Rough figures, taken from calculations and perturbed at random

With approximate HSE06, we obtain for Lu<sub>Hf</sub>-N<sub>O</sub> in baddeleyite-type HfO<sub>2</sub> (remark: the host may rearrange around Lu_Hf–N_O(+4); the host may rearrange around Lu_Hf–N_O(+3)) an E(3+/4+) - E<sub>VBM</sub> of 0.84 eV.